Estimates, from a fitted model

# ML-estimated band-gap energy [electron-volts]; ML-estimated Debye temperature [K]; ML-estimated melting point [K]; ML-estimated average volume per atom [Å³]; ML-estimated total thermal conductivity [W/mK]
B₀.₂Ga₀.₈As: 1.5 366 1344 20.7 9
EuO(NO3): 3.3 319 953 12.45 3.8
GaAs0.92Bi0.08: 0.9 318 1271 23.3 10
CoAg₃Br₅: 2.6 132 695 25.9 0.46
InAg(MoO₄)₂: 2.8 299 1148 13.01 1.7
Ba₁.₆Sr₀.₄CaP₂: 1.7 235 1565 32.0 1.2
Y₀.₉₉Sc₀.₀₁PdSb: 0.21 281 1729 22.9 2.2
potassium metathiosilicate: 3.7 230 970 27.0 1.3
Sc(AuS)₃: 1.5 170 1211 20.2 1.1
Al₁.₇Cu₀.₃S₂.₇: 2.9 449 1452 17.81 2.8
YbSeBr: 2.2 162 1393 28.7 1.7
Al₀.₃Ga₀.₇As₀.₁₆P₀.₈₄: 2.2 430 1668 20.7 15
Te₀.₉₅S₀.₀₅: 0.42 150 653 33.4 1.3
LiBaHoAs₂: 1.0 274 1775 25.4 1.9
AsOsO: 1.5 445 1675 13.33 14
Cu₂Pb₀.₉₅Ba₀.₀₅O₂: 1.9 209 1160 15.28 1.2
K₂Rb₂ZrTe₄: 2.3 115 1025 43.3 0.61
RbEr₂AsSe₅.₆S₁.₄: 1.8 185 1069 27.2 0.69
Mg₀.₂₆Mn₀.₇₄GeN₂: 2.7 553 1681 12.01 9
FeH₃C₆O₆: 3.4 333 595 12.63 3.2
Cd0.8In2.04Ag0.1Te4P0.06: 1.0 160 986 34.4 0.9
GaBiWO₆: 3.2 366 1371 12.65 2.1
tetragonal Tl₂GePbSe₄ (space group #121): 1.2 132 868 28.2 0.35
Na₅AlSe₄: 3.0 228 1159 25.1 1.2
CdS₀.₆O₀.₄: 2.0 218 1489 20.7 5.2
GaFeS: 0.73 348 1298 15.94 5.2
Cu₂HgSbSeO₃: 1.2 214 955 16.54 1.0
KSc1.8Sb0.2O4: 4.7 516 1933 13.53 3.3
La₀.₉₂Ce₀.₀₈Br₂.₂₅I₀.₇₅: 3.9 164 1013 33.4 0.66
Si0.1Te1.9Mo: 0.44 186 1362 25.3 4.0
LaTeF: 1.8 265 1768 23.8 2.5
K₂Zn(GeSe₃)₂: 2.2 180 901 28.1 0.8